Learned estimates of DFT results for materials that may not exist (not simulated directly):

We ran ML-r²SCAN with HSE06 band edges on TiRh3/BeTe (110) (remark: this method failed a lab check) and found that its n-type SBH is 1.79 eV. When amorphous Hf39Al32Sr25Pd4 oxide is calculated with ML-r²SCAN+rVV10 (remark: a learned potential made the glass), the formation energy E_f is -3.42 eV per atom. When the (20-1) surface plane of La24ZrTi11O60 (lanthanum zirconium titanium oxide) (space group Pm) is calculated with ML-r2SCAN, the surface energy per unit area is 0.95 J m-2. When GeSb2Ta4 (space group Pna2_1) is calculated with ML-r2SCAN, the intraband plasma frequency is 2.36 eV. When Sn(SO4)2 (space group Ia-3d) is calculated with ML-r2SCAN, the heat of formation is -1.41 eV per atom. We ran ML-r²SCAN on a learned potential's paths on Zn(i) diffusion in intermetallic Ni5RuZn6 (space group Cmmm) (path: the easiest) and found that its migration energy ΔE_m is 0.26 eV. We ran ML-r2SCAN on the (Mg_Hf + Hf_Mg) defect complex in intermetallic Mg3HfRh4 (space group R-3m) (charge: 0) and found that its close anti-site pair energy is 0.27 eV. When NiIrF4 (nickel iridium fluoride) (space group Cmmm) is calculated with ML-r²SCAN+U, the hole effective mass m_p* is 2.83 m_0. We ran ML-r2SCAN on the Li impurity in Pt at T = 650 K and found that its grain-boundary segregation free energy ΔG_seg is 0.02 eV. When AlAsOV (space group P-4) is calculated with ML-r²SCAN, from the Fermi surface, the directionally averaged Drude plasma energy is 2.40 eV. We ran ML-r2SCAN on the Fe impurity in Cu at T = 600 K and found that its grain-boundary segregation free energy ΔG_seg is -0.15 eV. When a neutral V(C) center in C4H12O10Sr (space group P-1) (C-rich) is calculated with ML-r²SCAN+rVV10, the E_form is 1.24 eV. We ran ML-HSE06+SOC on the InAs/Al0.6875Ga0.3125As0.625P0.375 heterojunction on GaAs(001) (remark: this method failed a lab check) and found that its conduction band lineup (Al0.6875Ga0.3125As0.625P0.375 measured from InAs) is 0.74 eV. We ran ML-HSE06 on SrTe2O6 (space group P312) and found that its predicted electronic band gap is 3.45 eV. We ran an ML model of a dielectric-dependent hybrid+SOC on BaTiO3/PbZr0.5Hf0.5O3 on CaZr0.5Ge0.5O3(001) (remark: this method failed a lab check) and found that its valence band lineup (BaTiO3 measured from PbZr0.5Hf0.5O3) is -0.62 eV. We ran ML-r²SCAN+rVV10 with HSE06 band edges on tetragonal CdZnTe2 (100) [zincblende (110)] with a hexagonal NiAs (10-11) overlayer (remark: this method failed a lab check) and found that its n-type SBH is 0.82 eV. When Ni73Si19B8 metallic glass is calculated with ML-r2SCAN (remark: a learned potential made the glass), the mass density (ρ) is 7.85 g/cm³. We ran ML-r2SCAN on a neutral V(Mg) center in CaMgZn2F8 (calcium magnesium zinc fluoride) (space group I4/mcm) (Mg-rich) and found that its E_form is 12.54 eV. When Th2NiTe3P2O11 (space group P-1) is calculated with ML-r2SCAN, the modulus of rigidity is 29.7 GPa. When the (01-12) surface of Mg4HfN4 (space group P-3m1) is calculated with ML-r2SCAN, the surface energy per unit area is 1.21 J m-2. When an O(As) center in LaAs2 (lanthanum arsenide) (space group P2_1/c) (in the growth that favours it most) is calculated with ML-r²SCAN+rVV10 with HSE06 band edges (remark: further charges may be stable), the defect formation energy at mid-gap is 1.75 eV. We ran ML-r²SCAN+rVV10 with HSE06 band edges on orthorhombic LaYO3 (110)/trigonal ZrSe2 (0001) and found that its valence band lineup (LaYO3 measured from ZrSe2) is -0.51 eV. When cubic BaO (100)/cubic Ge (100), lattice match 2 is calculated with ML-r²SCAN+rVV10 with HSE06 band edges, the valence band lineup (BaO measured from Ge) is -2.72 eV. We ran ML-r²SCAN+U+rVV10 on the Be2Cr2F16KV (01-1) surface (space group P-1) and found that its surface energy per unit area is 0.45 J m-2.